Output of a DFT surrogate for real and hypothetical materials (not first-principles results):

We ran ML-r2SCAN+U on MgIrCrS6 in P-31c and found that its phonon band centre is 239 1/cm.
When K4HgBr6 in P-6m2 is calculated with ML-r2SCAN+rVV10, the phonon band centre is 88 1/cm.
When Si3Os2Au4O12 in P21/m is calculated with ML-r2SCAN+U, the phonon band centre is 410 1/cm.
When Sn(H2VO2)2 in R-3 is calculated with ML-r2SCAN, the phonon band centre is 715 1/cm.